Estimated by a model fitted to DFT

RuAl (100) [Pm-3m] on a Ru (0001) [P63/mmc] substrate by estimated r2SCAN+rVV10 → interfacial work of separation 5.1 J m⁻²
R3m ZrCl2(0001) on Cmcm SnSe(111) by estimated r2SCAN+rVV10 → interfacial work of separation 0.2 J m⁻²
Im-3m Li(110) on Pm-3m TiTc(111) by estimated r2SCAN+rVV10 → interfacial work of separation 2.2 J m⁻²
Pm-3m BaSnO3(100) on Fm-3m CaTe(100) by estimated r2SCAN+rVV10 → interfacial work of separation 0.9 J m⁻²